These calculated values have been blurred a little, so none is exact.

For Au interstitial migration in indium gallium zinc oxide (InGaZnO$_4$) (P2/m, No. 10, ordered crystalline, singly positive) (remark: r2SCAN's barrier changed by +0.31 eV from the smaller supercell to the larger, so it may not be converged in the cell's size), we find the approximate r²SCAN upper bound on the migration barrier (within the (0 0 1) plane) to be about 1.1 eV.
Property: binding energy (positive if they attract) (F_O(+1) + N_O(-1) → F_O–N_O(0)); system: the F-N pair (FO–NO) in α-quartz silicon(IV) oxide (remark: F_O–N_O(0) has rearranged away from the named sites); approximate r²SCAN value: 3.26 eV.
The binding energy (positive if they attract) (between neutral defects) that approximate HSE assigns to the Be–vacancy pair (BeC–VC) in carbon (C) (Fd-3m, No. 227) is about 4.95 eV.
If you need the hole barrier from the first layer into the second for ZnSe$_{0.3125}$Te$_{0.6875}$/Cd$_{0.875}$Mg$_{0.125}$S grown on InP(001), approximate HSE06 + spin-orbit coupling gives 1.5 eV.
For the binding energy (positive if they attract) (Mg_Ti(-2) + v_Sr(-2) → Mg_Ti–v_Sr(-4)) for the Mg-vacancy pair (MgTi–VSr) in tetragonal strontium titanium trioxide (remark: sensitive to the host's soft mode; the perfect host can distort, which the reference lacks; Mg_Ti–v_Sr(-4) may not be converged), the approximate r²SCAN value is about 0.29 eV.
Method: approximate HSE; property: metastable transition level below conduction band (-2/-3); structure: the C-Si pair (CO–SiHf) in hafnium(IV) oxide (HfO$_2$) (Pca2$_1$, No. 29); value: 0.18 eV.
Turning to ZnS(110) (F-43m) on a LuTaO$_4$(010) (P2/c) substrate, the approximate r2SCAN+rVV10 with HSE06 band edges valence offset (film less substrate) amounts to about 3.1 eV.
[approximate r²SCAN] The lowest energy found relative to the nearest pair (charge -1, 4.02 Å apart) for the C-Ta pair (CO–TaHf) in monoclinic hafnium(IV) oxide is about 0.5 eV.
Approximate HSE puts the top of the highest hop in which the guest moves for C migration by the vacancy mechanism in MgO (Fm-3m, rock-salt, on O's site, paired with a vacancy of O, charge 0, unpaired electrons: 2) (remark: If the spin changes on the way, to 0 unpaired electrons, the barrier in r2SCAN could be as low as 3.45 eV; If the spin changes on the way, to 0 unpaired electrons, the barrier in HSE06 could be as low as 3.22 eV) at 3.5 eV.
Density functional theory with approximate r²SCAN puts the vacancy formation energy for vacancy-mediated Ge diffusion on the Ir sublattice in iridium (Ir) (Fm-3m, No. 225, fcc) at about 1.6 eV.
In this work, the energy relative to the main interface site (in place of Ga, in the interior of GaAs) for cadmium sitting on aluminum or gallium sites where the Al$_{0.5}$Ga$_{0.5}$As layer meets the underlying GaAs(001) (impurity sheet density 1.56×10¹⁴ cm⁻²) at the approximate HSE level is about 0.03 eV.
For the As dopant occupying Si site 1 in plane 2 of an amorphous Ti$_{0.50}$Si$_{0.50}$ contact to Si (1 Ti and 4 Si nearest neighbors, sample 11), we find the approximate r2SCAN (VASP, relaxed) shift of the electron barrier to be -0.13 eV.
